Calculated results with some random noise added

- tetragonal SrTiO3 (I4/mcm), Nb on Ti's site next to Sc on Ti's site: approximate DFT-HSE06 (remark: sensitive to the host's soft mode; the perfect host can distort, which the reference lacks) E<sub>b</sub> (E<sub>F</sub> = E<sub>v</sub> + E<sub>g</sub>/2, positive if bound) -0.21 eV
- 4H-silicon carbide, complex formed by N at an interstitial site and a N-for-C substitution (N<sub>i</sub>–N<sub>C</sub>): approximate DFT-HSE06 (remark: N_i can rearrange into a lower defect) E<sub>b</sub> (E<sub>F</sub> = E<sub>v</sub> + E<sub>g</sub>/2, positive if bound) 1.33 eV
- AlN (aluminum nitride), complex formed by H at an interstitial site and a missing N atom (H<sub>i</sub>–v<sub>N</sub>): approximate DFT-HSE06 E<sub>b</sub> ((v<sub>N</sub>–H<sub>i</sub>)<sup>×</sup> formed from v<sub>N</sub><sup>•</sup> + H<sub>i</sub>′, positive if bound) 1.21 eV
- HfZrO4 (Pc), C on O's site next to Ti on Hf's site, an ordered alloy: approximate DFT-HSE06 E<sub>b</sub> ((C<sub>O</sub>–Ti<sub>Hf</sub>)′′ formed from C<sub>O</sub>′′ + Ti<sub>Hf</sub><sup>×</sup>, positive if bound) 0.63 eV
- zircon (ZrSiO<sub>4</sub>), complex formed by a F-for-O substitution and a F-for-O substitution (F<sub>O</sub>–F<sub>O</sub>): approximate DFT-HSE06 (remark: the host may rearrange around F_O(-1)) E<sub>b</sub> ((F<sub>O</sub>–F<sub>O</sub>)′′ formed from F<sub>O</sub>′ + F<sub>O</sub>′, positive if bound) -0.22 eV
- monoclinic hafnium oxide (P2<sub>1</sub>/c, No. 14), complex formed by a Si-for-Hf substitution and an Al-for-Hf substitution (Si<sub>Hf</sub>–Al<sub>Hf</sub>): approximate DFT-HSE06 E<sub>b</sub> ((Al<sub>Hf</sub>–Si<sub>Hf</sub>)′ formed from Al<sub>Hf</sub>′ + Si<sub>Hf</sub><sup>×</sup>, positive if bound) 0.61 eV
- tetragonal rutile tin dioxide, tin–oxygen divacancy (v<sub>Sn</sub>–v<sub>O</sub>): approximate DFT-HSE06 (remark: the host may rearrange around v_O–v_Sn(+1); v_O–v_Sn can rearrange into a lower defect; v_Sn(0) can rearrange into a lower defect; the host may rearrange around v_Sn(0); v_Sn can rearrange into a lower defect) E<sub>b</sub> (E<sub>F</sub> = E<sub>v</sub> + E<sub>g</sub>/2, positive if bound) 2.81 eV
- MgO (magnesium oxide), complex formed by a missing Mg atom and a Li-for-Mg substitution (v<sub>Mg</sub>–Li<sub>Mg</sub>): approximate DFT-HSE06 E<sub>b</sub> ((Li<sub>Mg</sub>–v<sub>Mg</sub>)<sup>×</sup> formed from Li<sub>Mg</sub><sup>×</sup> + v<sub>Mg</sub><sup>×</sup>, positive if bound) 1.33 eV
- monoclinic zirconia (P2<sub>1</sub>/c, No. 14), complex formed by a Nb-for-Zr substitution and a Ca-for-Zr substitution (Nb<sub>Zr</sub>–Ca<sub>Zr</sub>): approximate DFT-HSE06 E<sub>b</sub> ((Ca<sub>Zr</sub>–Nb<sub>Zr</sub>)′′′ formed from Ca<sub>Zr</sub>′′ + Nb<sub>Zr</sub>′, positive if bound) -0.77 eV
- wurtzite GaN (P63mc), Sc on Ga's site next to interstitial Ga: approximate DFT-HSE06 (remark: Sc_Ga–Ga_i(+1) has rearranged away from the named sites) E<sub>b</sub> ((Sc<sub>Ga</sub>–Ga<sub>i</sub>)<sup>•</sup> formed from Sc<sub>Ga</sub><sup>×</sup> + Ga<sub>i</sub><sup>•</sup>, positive if bound) 0.31 eV
- diamond cubic Si (Fd-3m), Ga on Si's site next to interstitial H: approximate DFT-HSE06 E<sub>b</sub> (neutral defects, positive if bound) 1.95 eV
- sapphire (alumina), complex formed by a missing Al atom and a C-for-Al substitution (v<sub>Al</sub>–C<sub>Al</sub>): approximate DFT-HSE06 (remark: v_Al can rearrange into a lower defect) E<sub>b</sub> ((C<sub>Al</sub>–v<sub>Al</sub>)<sup>×</sup> formed from C<sub>Al</sub><sup>•</sup> + v<sub>Al</sub>′, positive if bound) 1.96 eV
- 2H-molybdenum disulfide (P6<sub>3</sub>/mmc, No. 194), complex formed by a missing Mo atom and a Ta-for-Mo substitution (v<sub>Mo</sub>–Ta<sub>Mo</sub>): approximate DFT-HSE06 E<sub>b</sub> ((Ta<sub>Mo</sub>–v<sub>Mo</sub>)′ formed from Ta<sub>Mo</sub>′ + v<sub>Mo</sub><sup>×</sup>, positive if bound) 0.42 eV
- A-type lanthanum oxide, complex formed by a missing La atom and an Al-for-La substitution (v<sub>La</sub>–Al<sub>La</sub>): approximate DFT-HSE06 (remark: the host may rearrange around Al_La–v_La(0); Al_La–v_La can rearrange into a lower defect; the host may rearrange around v_La(0)) E<sub>b</sub> (neutral defects, positive if bound) -0.01 eV
- ZnO (zinc oxide), complex formed by a N-for-O substitution and a Ga-for-Zn substitution (N<sub>O</sub>–Ga<sub>Zn</sub>): approximate DFT-HSE06 E<sub>b</sub> ((Ga<sub>Zn</sub>–N<sub>O</sub>)<sup>•</sup> formed from Ga<sub>Zn</sub><sup>•</sup> + N<sub>O</sub><sup>×</sup>, positive if bound) 0.45 eV
- CuAu-I ordered In<sub>0.5</sub>Ga<sub>0.5</sub>As (P-4m2, No. 115), complex formed by a missing Ga atom and a Sn-for-In substitution (v<sub>Ga</sub>–Sn<sub>In</sub>), modeled as an ordered alloy: approximate DFT-HSE06 (remark: Sn_In–v_Ga can rearrange into a lower defect; v_Ga can rearrange into a lower defect) E<sub>b</sub> ((Sn<sub>In</sub>–v<sub>Ga</sub>)′ formed from Sn<sub>In</sub><sup>•</sup> + v<sub>Ga</sub>′′, positive if bound) 0.41 eV